Throughout this document, values are a machine-learned model's estimates of what the named functional would produce, not calculations or measurements. Some random noise has been added.

For the Ag(001)/GeO2(100) (rutile structure) interface after the addition of 1.2e15 Cl atoms per square centimetre (remark: this method failed a lab check: a work of adhesion's change between two substrates), surrogate r2SCAN+rVV10 gives the relaxed work of separation (impurity left on the energetically preferred surface) as 0.2 J/m^2.
In surrogate r2SCAN, the relaxed film-substrate work of separation associated with a film of Rh(001) on Ga2O3(11-20) (corundum structure) with 1.3e15 atoms/cm² of B at the interface (remark: not checked against measurements) is about 2.12 J/m^2.
The binding energy (positive if they attract) (between neutral defects) that surrogate HSE06 assigns to a cobalt-for-zinc substitution complexed with a boron-for-zinc substitution in cubic ZnTe is 0.53 eV.
Modelling an overlayer of NiAl(110) on K-terminated KMgF3(001) (cubic perovskite type) with 2.1 atoms/nm² of C at the buried interface (remark: this method failed a lab check: a work of adhesion's change between two substrates) with surrogate r2SCAN+rVV10, one finds that the relaxed interfacial work of separation is about 0.4 J/m^2.
The entry for the Cu(001)-on-ZrO2-terminated BaZrO3(001) (cubic perovskite type) interface carrying H at a coverage of 0.85 ML (remark: this method failed a lab check: a work of adhesion's change between two substrates) records the surrogate r2SCAN+rVV10 relaxed adhesion energy (work per area to split the interface, minimized over which surface keeps the impurity) as 0.87 J/m^2.
Here the dopant segregation energy (best interface site relative to the semiconductor interior, negative if the interface is preferred) for Sn at a site normally held by Si sitting between the ErBi film and the Si(111) surface (remark: an idealized interface) is given by surrogate r2SCAN as -0.8 eV.
Checked the surrogate HSE06 interstitial detachment energy (cost of moving the added interstitial far from the cluster, all species neutral) for an extra Hf atom between lattice sites added to a vacancy whose nearest neighbours include one B in silicon and got 4.4 eV.
